Estimates, from a fitted model

# ML-estimated formation enthalpy [eV/atom]
ZnCo is -0.11
rhombohedral europium oxyfluoride is -3.81
K0.9Rb0.1I is -1.69
AlSiTi is -0.54
P2V3 [P4/m, #83] is -0.86
Rb2Sb3Te5Se3 is -0.43
MgO4Se [Pnma] is -1.68
NiSn2 is -0.24
FePNi2 is -0.45
SmClS [R-3m, #166] is -2.50
Cr3Pt2 [I4/mmm, #139] is -0.22
B3.9687Ni0.2533Si is -0.11
Ni5Si3 is -0.49
TiS3O8 [Ia-3, #206] is -1.70
LiNa2NO3 is -1.29
Cs9Zr3NiCl23 is -2.20